Machine-learning estimates for real and hypothetical materials

tetragonal KPaO₂S (space group P4mm, tetragonal) by ML-DFT-r2SCAN => effective mass of electrons 14 m₀
Se16H12O2S (space group P-1) by ML-r2SCAN+rVV10 => effective mass of electrons 1.5 m₀
SrCa(CO3)2 (space group C2/c) by ML-DFT-r2SCAN => effective mass of electrons 1.5 m₀
Cd3SbI2Br (space group Pm) by ML-r2SCAN+rVV10 => effective mass of electrons 0.19 m₀
tetragonal HfZrGe₇Se₁₈ (space group P4̄, tetragonal) by ML-r2SCAN+rVV10 => effective mass of electrons 0.9 m₀
orthorhombic Zn₂SiPb₃O₁₀ (space group Cmcm, orthorhombic) by ML-DFT-r2SCAN => effective mass of electrons 0.27 m₀
monoclinic C₇H₆BNO₂ (space group P2₁/c, monoclinic) by ML-r2SCAN+rVV10 => effective mass of electrons 5 m₀
CaFe4V2O12 (space group R3m) by ML-r2SCAN+U => effective mass of electrons 12 m₀
orthorhombic C₁₁H₁₆O₃ (space group C222₁, orthorhombic) by ML-r2SCAN+rVV10 => effective mass of electrons 7 m₀
Ba3Si2 (space group P43212) by ML-DFT-r2SCAN => effective mass of electrons 1.5 m₀
Co2Ti3V(PO4)6 (space group P1) by ML-r2SCAN+U => effective mass of electrons 35 m₀
triclinic NaHf₇Ti₃P₃O₂₈ (space group P1, triclinic) by ML-r2SCAN+U => effective mass of electrons 22 m₀
orthorhombic Sr₂SnS₃F₂ (space group Pnma, orthorhombic) by ML-DFT-r2SCAN => effective mass of electrons 0.8 m₀
orthorhombic calcium gallium oxide (Ca₄Ga₆O₁₃) (space group Iba2, orthorhombic) by ML-HSE06 with spin-orbit coupling where it matters, over all directions => effective mass of electrons 0.4 m₀
trigonal cesium yttrium chromium oxide (Cs₃YCr₂O₆) (space group P3̄m1, trigonal) by ML-DFT-r2SCAN => effective mass of electrons 2.6 m₀
monoclinic K₃CaPm₂ErSnTe₈ (space group C2/m, monoclinic) by ML-r2SCAN+rVV10 => effective mass of electrons 0.5 m₀
rhombohedral Na₆Li₄Te₅O₂₀ (space group R3̄m, rhombohedral) by ML-DFT-r2SCAN => effective mass of electrons 0.5 m₀
monoclinic SrCa₂Ti₂MoPb₂O₁₂ (space group Pc, monoclinic) by ML-DFT-r2SCAN => effective mass of electrons 1.2 m₀
Ba4TiN4 (space group P-1) by ML-DFT-r2SCAN => effective mass of electrons 0.9 m₀
orthorhombic lanthanum tin selenide (La₂SnSe₄) (space group Cmcm, orthorhombic) by ML-DFT-r2SCAN => effective mass of electrons 0.7 m₀
monoclinic Ca₄MnFe₃Si₈O₂₄ (space group P2, monoclinic) by ML-r2SCAN+U => effective mass of electrons 0.8 m₀
MnGe8Te6H10Se6 (space group P-1) by ML-r2SCAN+rVV10 => effective mass of electrons 0.7 m₀
monoclinic calcium aluminum thorium oxide (CaAl₂ThO₆) (space group P2₁/m, monoclinic) by ML-DFT-r2SCAN => effective mass of electrons 2.3 m₀
C16H8Cl2N2O2S2 (space group P-1) by ML-r2SCAN+rVV10 => effective mass of electrons 5 m₀